Properties predicted by machine learning for possibly hypothetical materials (not simulated directly):

Crystal; Symmetry; Theory; Hole effective mass [m_0]
Eu2CoRhCl12; P-31c; ML-r2SCAN+U+rVV10; 7.7